{"formula": "Ta2FeBi2Ru3O16", "sg": "P4mm, tetragonal", "xc": "ML-DFT-r2SCAN", "predicted least direct gap with spin-orbit coupling [eV]": 0.38}
{"formula": "Ba2ZrO2Se2", "sg": "C2/m, monoclinic", "xc": "ML-DFT-HSE06", "predicted least direct gap with spin-orbit coupling [eV]": 2.89}